In contrast, Au0.7Co0.3 has an ML-estimated elastic modulus of 98 GPa.
Zr2.64Ni2Sn0.36 exhibits an ML-estimated elastic modulus of 123 GPa.